- FeNb on amorphous Al2O3 with 4.5 O/nm² between them: ML-r2SCAN (remark: a learned potential made the glass) unrelaxed interfacial separation energy per unit area 2.4 J m⁻²
- cubic SrCa3In7SiRhO12 in F-43m, No. 216: ML-r2SCAN low-frequency dielectric constant 16
- monolayer ZrSe2 in contact with NbN(100): ML-r²SCAN+rVV10 with HSE06 band edges (remark: this method failed a lab check) electron Schottky barrier 0.2 eV
- Pb2AcPaS6 in R3, (11-23) surface: ML-r²SCAN+rVV10 surface energy 0.6 J m⁻²
- amorphous Si77Al18Zr5 oxynitride with 11% N: ML-r²SCAN+rVV10 (remark: a learned potential made the glass) modulus of elasticity in tension 90 GPa
- YGaN2 in Pmc21, neutral N vacancy, N-rich: ML-r2SCAN E_f 2.5 eV
- ZrSnCo2Ir2Zn2 in P-4m2: ML-r2SCAN estimated band gap E_g 0.0 eV
- a-Hf68Co16B7Fe9: ML-r2SCAN (remark: a learned potential made the glass) ρ 13.0 g/cc
- orthorhombic CsZnGaF6 in Imma, No. 74: ML-HSE06 estimated band gap E_g 6.4 eV
- hexagonal titanium in P63/mmc, No. 194, dilute P impurity: ML-r2SCAN solution energy E_sol (elemental solute reference) -1.8 eV
- tetragonal Tl2CdTiTe4 in I-42m, No. 121, at 300 kelvin: ML-r²SCAN+rVV10 κ_lat without phonon-isotope scattering 0.3 W m⁻¹ K⁻¹
- monoclinic SnGe2F6 in C2/c, No. 15: ML-r²SCAN and r²SCAN+rVV10 low-frequency dielectric constant 15